Estimated by a model fitted to DFT

ML-estimated HSE06 predicts that bismuth at a substitutional site neighboring silicon at a substitutional site in cubic diamond (carbon) has a pairing energy (neutral pair from neutral constituents, energy released on pairing) of -1.35 eV.
ML-predicted HSE06 gives iron replacing yttrium neighboring gallium replacing yttrium in cubic yttrium oxide a pairing energy ((Fe_Y-Ga_Y)′′ from Fe_Y′ + Ga_Y′, energy released on pairing) of 0.29 eV.
estimated HSE06 predicts that scandium replacing lanthanum neighboring strontium replacing lanthanum in A-type lanthanum oxide has a pairing energy ((Sc_La-Sr_La)× from Sc_La• + Sr_La′, energy released on pairing) of 0.35 eV.
surrogate HSE06 gives selenium replacing oxygen neighboring a silicon self-interstitial in alpha-quartz silica (remark: shallow levels aren't counted) a (+/0) CTL above the VBM of 4.34 eV.
ML-estimated HSE06 gives magnesium replacing cadmium neighboring scandium replacing cadmium in cadmium telluride a pairing energy ((Mg_Cd-Sc_Cd)• from Mg_Cd× + Sc_Cd•, energy released on pairing) of 0.04 eV.
surrogate HSE06 gives boron replacing zinc neighboring a selenium monovacancy in zinc selenide a pairing energy ((B_Zn-V_Se)••• from B_Zn• + V_Se••, energy released on pairing) of -0.39 eV.
ML-HSE06 gives interstitial cobalt neighboring interstitial vanadium in indium phosphide (remark: shallow levels aren't counted) a (+/0) CTL below the CBM of 0.12 eV.
ML-r²SCAN gives diffusion of germanium-site carbon via germanium vacancies in rutile germanium dioxide (P4₂/mnm) (q=-4) a migration barrier of 2.67 eV.
ML-estimated HSE06 predicts that beryllium replacing zirconium neighboring interstitial nickel in m-zirconia (remark: shallow levels aren't counted) has a (2+/+) CTL below the CBM of 4.37 eV.
ML-estimated HSE06 predicts that strontium replacing lanthanum neighboring interstitial nickel in rhombohedral lanthanum aluminate has a pairing energy ((Sr_La-Niᵢ)•• from Sr_La′ + Niᵢ•••, energy released on pairing) of 0.8 eV.
ML-predicted HSE06 predicts that fluorine replacing nitrogen neighboring nickel replacing gallium in gallium nitride has a pairing energy (neutral pair from neutral constituents, energy released on pairing) of 2.9 eV.
estimated HSE06 predicts that carbon replacing titanium neighboring interstitial lithium in rutile titanium dioxide (P4₂/mnm) has a pairing energy ((C_Ti-Liᵢ)•• from C_Ti• + Liᵢ•, energy released on pairing) of 0.54 eV.